Task: estimate the ML-HSE06 hybrid DFT result for Li2CuF4 (P2_1/c).
Answer: optical dielectric constant 2.15

Q: What does ML-r2SCAN+U give for NiH6C4S3O3 (P-1) (at 300 K)?
A: The lattice thermal conductivity κ_pure of isotopically pure material is 1.65 W m-1 K-1.

Task: estimate the ML-r2SCAN, quasi-harmonic to first order result for Sr2Sc4SbMo4Au (R3m).
Answer: r²SCAN orientation-averaged coefficient of linear thermal expansion at 300 K 9.7 10⁻⁶/K

Q: What does ML-r2SCAN+rVV10 give for amorphous Si0.57La0.26Zr0.17O1.36N0.34 (remark: a learned potential made the glass)?
A: The gravimetric density is 4.26 g cm⁻³.